Surrogate-model predictions

| Crystal | Method | Remark | W<sub>sep</sub> [J/m^2] |
|---|---|---|---|
| hexagonal Pt<sub>2</sub>Si<sub>3</sub>(0001) grown on rutile iridium oxide (101) | ML-r2SCAN+rVV10 | - | 3.14 |
| Pm-3m NbIr3(100) on R-3m As(0001) | ML-r2SCAN+rVV10 | - | 2.89 |
| F-43m CuI(111)B on P-3m1 CaZn2As2(0001) | ML-r2SCAN+rVV10 | - | 0.53 |
| rhombohedral yttrium iodide (0001) grown on hexagonal lithium peroxide (10-10) | ML-r2SCAN+rVV10 | - | 0.2 |
| tetragonal calcium hydride chloride (001) grown on cubic copper niobium selenide (110) | ML-r2SCAN+rVV10 | - | 0.34 |
| L10 NbIr(101) grown on cubic Laves phase ScNi<sub>2</sub>(111) | ML-r2SCAN+rVV10 | - | 4.61 |
| hexagonal Pt<sub>2</sub>B(0001) grown on hexagonal boron nitride (0001) | ML-r2SCAN+rVV10 | this method failed a lab check: work of separation | 0.51 |
| cubic LaRu<sub>2</sub>(100) grown on orthorhombic Bi<sub>2</sub>TeO<sub>5</sub>(100) | ML-r2SCAN+rVV10 | this method failed a lab check: work of separation | 1.58 |
| orthorhombic dicobalt silicide (101) grown on fcc platinum(111) | ML-r2SCAN+rVV10 | - | 4.48 |
| Fddd TiGe2(001) on P42/nmc ZrO2(001) | ML-r2SCAN+rVV10 | this method failed a lab check: work of separation | 1.47 |
| tetragonal potassium tetrachloropalladate(II) (100) grown on tetragonal Ba<sub>2</sub>ZnN<sub>2</sub>(101) | ML-r2SCAN+rVV10 | - | 0.69 |
| cubic aluminum phosphide (100) grown on cubic copper niobium selenide (100) | ML-r2SCAN+rVV10 | - | 1.01 |